Surrogate-model predictions

Formula; Space group; System; Method; Pair binding energy (isolated defects minus complex) for (Ni_Hf–W_Hf)^{•} formed from Ni_Hf′ + W_Hf^{••} [eV]
monoclinic hafnium oxide; P21/c; nickel at the hafnium position paired with tungsten at the hafnium position; estimated HSE06; 0.69